The ML-estimated maximum zone-centre phonon frequency of NaMgAuSe₃ is 274 wavenumbers (room temperature).
The ML-estimated maximum zone-centre phonon frequency of Te₂SbAu₂I₃ is 164 wavenumbers (room temperature).
The ML-estimated maximum zone-centre phonon frequency of Ir₀.₆Co₀.₄O₂ is 750 wavenumbers (room temperature).
The ML-estimated maximum zone-centre phonon frequency of GeBSb is 687 wavenumbers (room temperature).